{"compound": "MgTi₂O₄ (magnesium titanium oxide)", "space_group": "Cmcm", "system": "interchange of one Mg atom and one Ti atom, charge: 0", "method": "ML-r²SCAN+U", "energy to exchange two nearby atoms [eV]": 0.42}
{"compound": "MnGeSe₃", "space_group": "P2₁/m", "system": "interchange of one Ge atom and one Se atom, charge: 0", "method": "ML-DFT (r2SCAN)", "energy to exchange two nearby atoms [eV]": 1.78}
{"compound": "SrYGe₃ (strontium yttrium germanide)", "space_group": "Cmcm", "system": "interchange of one Ge atom and one Y atom, charge: 0", "method": "ML-DFT (r2SCAN)", "energy to exchange two nearby atoms [eV]": 2.97}
{"compound": "PdP (palladium phosphide)", "space_group": "R3̄m", "system": "interchange of one P atom and one Pd atom, charge: 0", "method": "ML-DFT (r2SCAN)", "energy to exchange two nearby atoms [eV]": 2.33}
{"compound": "CaFePtSn₂ intermetallic", "space_group": "I4̄m2", "system": "interchange of one Fe atom and one Pt atom, charge: 0", "method": "ML-DFT (r2SCAN)", "energy to exchange two nearby atoms [eV]": 0.34}
{"compound": "Pd5Hf6", "space_group": "Immm", "system": "Hf and Pd on each other's sites, charge: 0", "method": "ML-DFT (r2SCAN)", "energy to exchange two nearby atoms [eV]": 1.11}
{"compound": "ZrO₂ (zirconium oxide)", "space_group": "P6₃/mmc", "system": "interchange of one O atom and one Zr atom, charge: 0", "method": "ML-r²SCAN+rVV10", "energy to exchange two nearby atoms [eV]": 10.38}
{"compound": "YPtAg2", "space_group": "Immm", "system": "Ag and Pt on each other's sites, charge: 0", "method": "ML-DFT (r2SCAN)", "energy to exchange two nearby atoms [eV]": 0.26}
{"compound": "BiSbS₃", "space_group": "Pc", "system": "interchange of one Bi atom and one Sb atom, charge: 0", "method": "ML-r²SCAN+rVV10", "energy to exchange two nearby atoms [eV]": -0.08}
{"compound": "CrPt₉Sn₂ intermetallic", "space_group": "P4/mmm", "system": "interchange of one Pt atom and one Sn atom, charge: 0", "method": "ML-DFT (r2SCAN)", "energy to exchange two nearby atoms [eV]": 0.65}
{"compound": "TiNbAu4", "space_group": "P4/mmm", "system": "Au and Ti on each other's sites, charge: 0", "method": "ML-DFT (r2SCAN)", "energy to exchange two nearby atoms [eV]": 1.11}
{"compound": "Na₃V₄O₁₂ (sodium vanadium oxide)", "space_group": "P1", "system": "interchange of one Na atom and one V atom, charge: 0", "method": "ML-DFT (r2SCAN)", "energy to exchange two nearby atoms [eV]": 2.21}